We used a machine-learned model to estimate what the named method would give for every value below; these are not calculations or measurements. Some random noise has been added.

If ML-r2SCAN meta-GGA is used for the B interstitial at the plane of contact between Ga₀.₇La₀.₃O₁.₅ and Si(100) (remark: an idealized interface; a learned potential made the glass), the resulting interfacial segregation energy is -2.81 eV.
The neutral-interstitial binding energy obtained with ML-HSE06 hybrid DFT for the H interstitial added to a vacancy decorated with three Zn on adjacent substitutional sites in diamond-cubic Ge is 1.9 eV.
The value we adopt for the ML-r2SCAN meta-GGA segregation energy per dopant atom of a single Mo interstitial at the interface between Cd (hcp) and SiGe(110) (remark: an idealized interface) is -1.18 eV.
The ML-HSE06 hybrid DFT result for the binding energy Eb (> 0 is attractive) for neutral pair from neutral constituents of the Zn(i)-Bi(Ge) complex in diamond-cubic germanium is 0.5 eV.
The value we adopt for the ML-r2SCAN+rVV10 film-substrate work of separation (including relaxation, with the impurity remaining on the surface where it is more stable) of RuAl(110) deposited over C at 4.8 atoms per nm² on W-terminated tungsten carbide-structured WC(0001) (remark: this method has passed no lab check, and failed one on pairs that react) is about 4.72 J/m².
For the relaxed separation energy per unit area for Sc(0001) in contact with ζ-Fe2N-structured W₂C(111) across an interface containing 6.8 atoms of Zr per square nanometre (remark: not checked against measurements), the ML-r2SCAN meta-GGA value is 3.19 J/m².
The ML-r2SCAN meta-GGA number for the segregation energy of the TiGe₂/SiGe(100) interface with the vanadium interstitial (remark: an idealized interface) is -2.03 eV.
Note that the ML-HSE06 hybrid DFT total complex binding energy (summed formation energies of the neutral constituents minus that of the neutral cluster) for a vacancy with two Be and one Zn on neighbouring lattice sites in diamond-cubic Ge (Fd-3m) is about 2.2 eV.
Modelling one Mn atom in an interstitial position at the Ti₀.₈B₀.₂O₁.₆₃N₀.₁₈/SiGe(100) interface (remark: an idealized interface; a learned potential made the glass) with ML-r2SCAN meta-GGA, one finds that the segregation energy is -0.47 eV.
Q: What is the ML-HSE06 hybrid DFT pair binding energy (neutral pair from neutral constituents, positive means attraction) for interstitial Au next to interstitial Ta in zinc-blende SiGe (F-43m, an ordered alloy)? A: 0.7 eV.
Within ML-r2SCAN meta-GGA, the segregation energy (best interface site versus semiconductor bulk, negative values favour pile-up) for In at a site normally held by Si placed at the Hf-on-Si(110) interface (remark: an idealized interface) comes to -1.45 eV.
The binding energy (positive if they attract) (between neutral defects) that ML-HSE06 hybrid DFT assigns to W on Y's site next to interstitial Ru in cubic Y2O3 (Ia-3) is 2.3 eV.
With exchange and correlation described by ML-r2SCAN meta-GGA, the interface segregation energy (referenced to the dopant inside the semiconductor, negative if the best interface site attracts it) for an interface between NbGe₂ (CrSi2 type) and Si(110) containing an extra Zn atom between lattice sites (remark: an idealized interface) is about -2.4 eV.
Note on interstitial vanadium at the SiGe(100) face beneath a layer of C₄₉-TiSi₂ (remark: an idealized interface): segregation energy (negative when the best interface site is more stable than a site inside the semiconductor) with ML-r2SCAN meta-GGA is -2.54 eV.
Note that the ML-HSE06 hybrid DFT association energy (neutral pair from neutral constituents, energy cost of separating the pair) for S on O's site next to interstitial Ti in wurtzite ZnO (P63mc) is about -0.10 eV.
The ML-HSE06 hybrid DFT prediction for the Eb (positive means attraction) for neutral defects of As on O's site next to C on O's site in cubic Sc2O3 (Ia-3) is 2.3 eV.
